Surrogate-model predictions

- tetragonal Co$_{2}$B (110)/cubic SrF$_{2}$ (111): ML-estimated r2SCAN+rVV10 (remark: this method failed a lab check: work of separation) ideal work of separation 1.19 J m-2
- 413 MAX phase AlTi$_{4}$N$_{3}$ (0001)/tetragonal HfO$_{2}$ (100): ML-estimated r2SCAN+rVV10 (remark: this method failed a lab check: work of separation) ideal work of separation 2.55 J m-2
- HfC (001) (rock salt type)–Hf (0001) interface: ML-estimated r2SCAN+rVV10 (remark: this method has passed no lab check, and failed one on pairs that react) ideal work of separation 3.13 J m-2
- tetragonal TiAl$_{3}$ (112)/cubic ZrO$_{2}$ (110): ML-estimated r2SCAN+rVV10 (remark: this method failed a lab check: work of separation) ideal work of separation 1.54 J m-2
- fluorite-type PtIn$_{2}$ (111)/rhombohedral RbDyO$_{2}$ (0001): ML-estimated r2SCAN+rVV10 (remark: this method failed a lab check: work of separation) ideal work of separation 0.37 J m-2
- cubic MgAu (110)/cubic LaSn$_{3}$ (100): ML-estimated r2SCAN+rVV10 ideal work of separation 1.54 J m-2
- P63/mmc PdTe(0001) on Fm-3m Na2S(111): ML-estimated r2SCAN+rVV10 (remark: this method failed a lab check: work of separation) ideal work of separation 0.67 J m-2
- hexagonal C (0001)/orthorhombic ScSi (111): ML-estimated r2SCAN+rVV10 ideal work of separation 0.29 J m-2
- trigonal NiTe$_{2}$ (0001)/1:2 ordered perovskite Ba$_{3}$MgNb$_{2}$O$_{9}$ (0001): ML-estimated r2SCAN+rVV10 (remark: this method failed a lab check: work of separation) ideal work of separation 0.46 J m-2
- bcc Mo (100)/rhombohedral LaCuO$_{3}$ (01$\bar{1}$2): ML-estimated r2SCAN+rVV10 ideal work of separation 5.98 J m-2
- NaTl-type LiGa (111)/ε-GaSe (0001): ML-estimated r2SCAN+rVV10 (remark: this method failed a lab check: work of separation) ideal work of separation 0.38 J m-2
- I-42d CuInSe2(110) on Fm-3m Mg2Sn(110): ML-estimated r2SCAN+rVV10 ideal work of separation 0.82 J m-2